Estimates, from a fitted model

Columns: ML-estimated α_L [10⁻⁶ K⁻¹]; ML-estimated formation enthalpy [eV/atom]; ML-estimated shear modulus G [GPa]; ML-estimated atomic volume [Å³]
Ir0.1Re0.9 5.8 -0.13 200 14.58
YbZn13 21 -0.19 48 15.87
Al1.996O5SiV0.004 7.7 -3.37 100 10.23
MnScMo2N2 9 -0.83 120 12.00
Hf0.95Zr0.05C 7.2 -1.09 190 12.80
CsFeC3O8 14 -1.68 21 14.33
ScZn13 21 -0.18 52 15.34
Ba0.8Zr0.2C0.96 12 -0.25 21 24.0
GaH3 (R32) 27 0.16 7.8 13.30
Eu(BiO2)3 12 -1.86 35 16.27
Pd3.49Sr0.01O1.65Bi0.35 12 -0.43 38 13.51
Sr0.8Ca1.2Al2Sn2O9 (#60) 8 -2.87 73 12.12
Ni2Fe0.9Mg0.1H6 18 -0.01 56 6.07
CsLaCdSe3 19 -1.59 12 33.3
ZrH4 13 -0.33 51 7.82
HfAl3FeO8 6.2 -3.18 100 10.07
MnSiAg2O4 8 -1.79 24 13.01
pyrochlore Dy2Ru2O7 7.0 -2.50 80 11.91
Ti3N4 9 -1.55 150 9.56
Gd2Sb5 14 -0.74 29 27.5
Cd0.3Pb0.7O 15 -1.14 19 18.08
ZrBe13 9 -0.20 140 9.03
Mn2.95Cr0.05Ge 17 -0.15 60 13.34
Y2Ta10Al9 8 -0.32 90 17.77